Surrogate-model predictions

Formula; Theory; Remark; Work of separation W_sep [J m⁻²]
Pm-3m TiRu(111) on Pm-3m VTc(111); ML-predicted r2SCAN+rVV10; -; 7.1
orthorhombic vanadium monoboride (010) on top of orthorhombic IrGe(001); ML-predicted r2SCAN+rVV10; -; 4.6
tetragonal trinickel phosphide (110) on top of hexagonal vanadium phosphide (10-10); ML-predicted r2SCAN+rVV10; -; 2.5
palladium(111)–aluminium diboride-structured scandium diboride (10−11) interface; ML-predicted r2SCAN+rVV10; this method has passed no lab check, and failed one on pairs that react; 3.9
rhombohedral NaHoS2(10-14) on top of rhombohedral molybdenum disulfide (0001); ML-predicted r2SCAN+rVV10; -; 0.3
P6/mmm YB2(10-11) on Fd-3m LuIr2(111); ML-predicted r2SCAN+rVV10; -; 3.9
fcc copper(111) on top of α-Ti3AlC2(0001); ML-predicted r2SCAN+rVV10; -; 4.2
β-Ta2N(10-10) on top of C15 ZrW2(110); ML-predicted r2SCAN+rVV10; -; 4.8
orthorhombic barium iodide (001) on top of perovskite yttrium chromite (110); ML-predicted r2SCAN+rVV10; -; 0.8
cubic copper niobium selenide (100) on top of sulvanite-type copper vanadium selenide (100); ML-predicted r2SCAN+rVV10; -; 1.3
orthorhombic nickel monosilicide (001) on top of monoclinic tantalum oxynitride (100); ML-predicted r2SCAN+rVV10; this method failed a lab check: work of separation; 1.7
orthorhombic potassium trisulfide (100) on top of tetragonal lanthanum oxytelluride (101); ML-predicted r2SCAN+rVV10; -; 0.4
Fm-3m PrN(100) on I-4 Cu2ZnSnSe4(001); ML-predicted r2SCAN+rVV10; -; 1.3
bcc tungsten(110) on top of trigonal silver subfluoride (10-10); ML-predicted r2SCAN+rVV10; -; 2.6
W(110) on Li2CO3(001) (zabuyelite structure); ML-predicted r2SCAN+rVV10; this method failed a lab check: a work of adhesion's change between two substrates; 0.5
cubic Sc3InN(110) on top of CrB-type tantalum monoboride (001); ML-predicted r2SCAN+rVV10; -; 3
CrB-type tantalum monoboride (001) on top of rhombohedral bismuth(01-12); ML-predicted r2SCAN+rVV10; -; 2.2
P6/mmm LaZn5(0001) on F-43m GaP(110); ML-predicted r2SCAN+rVV10; this method failed a lab check: work of separation; 1.6
rhombohedral diyttrium carbide (0001) on top of tetragonal titanium aluminide (101); ML-predicted r2SCAN+rVV10; -; 2.6
cubic HfW2(100) on top of cubic LaPt2(110); ML-predicted r2SCAN+rVV10; -; 4.1
cubic niobium carbide (100) on top of cubic CsHgF3(110); ML-predicted r2SCAN+rVV10; this method failed a lab check: work of separation; 1.6
P4/mbm YB4(100) on Pm-3m MgAu(111); ML-predicted r2SCAN+rVV10; -; 2.3
tetragonal pentatungsten trisilicide (110) on top of hexagonal hafnium diboride (10-11); ML-predicted r2SCAN+rVV10; -; 3.7
P4mm BaTiO3(110) on F-43m AlAs(110); ML-predicted r2SCAN+rVV10; -; 1.7